These calculated values have been blurred a little, so none is exact.

Approximate r2SCAN+rVV10 puts the interfacial work of separation for P4/nmm SmSF(001) on Cmcm La3TaO7(100) at about 0.56 J m-2.
Approximate PBE0 predicts the (0/2+) thermodynamic transition level above the valence band edge for Ge on Ga's site next to Si on Ga's site in beta-Ga2O3 (C2/m) (remark: at or just beyond a band edge in HSE06) to be about 4.36 eV.
The approximate r2SCAN+rVV10 with HSE06 band edges prediction for the conduction band offset of Mo0.75W0.25Se2 with respect to PtSeS of a W0.25Mo0.75Se2/PtSeS heterobilayer is 0.50 eV.
Using approximate DFT-HSE06, we find that the (-/0) thermodynamic transition level above the valence band edge for the Ti_Si–Sc_Si center in 4H-carborundum (P6_3mc) is about 0.61 eV.
Q: What is the approximate r2SCAN+rVV10 with HSE06 band edges electron barrier height for P6/mmm HfB2(10-11) on I4mm BaSrTi2O6(100) [perovskite (110)] (remark: this method failed a lab check: a barrier's change between two metals on one substrate)? A: about 0.21 eV.
If approximate DFT-HSE06 is used for the V_Si–B_Ge center in zinc-blende SiGe (an ordered alloy), the resulting E_bind for neutral defects (energy cost of separating the pair) is about 0.3 eV.
Approximate HSE06+SOC puts the valence band offset of ZnO with respect to Mg0.3125Zn0.6875O for ZnO/Mg0.3125Zn0.6875O on ZnO(10−10) (remark: this method failed a lab check: barrier for holes) at about 0.4 eV.
Density functional theory with approximate r2SCAN+rVV10 with HSE06 band edges puts the conduction band offset of PtS2 with respect to PtTeSe for a PtS2/PtTeSe heterobilayer at 0.4 eV.
